A fitted model's guesses for materials that may not exist (not first-principles results)

compound, symmetry, method, estimated band gap E_g [eV]
YAl₃AgRh₁₀, No. 12, ML-r²SCAN, 0.00